Machine-learning estimates, not calculations

Q: What does ML-estimated HSE06 give for the 1NN complex of the C_Si substitutional defect with substitutional Pd on the Si site in diamond cubic Si [Fd-3m]?
A: The binding energy of the neutral pair is 0.62 eV.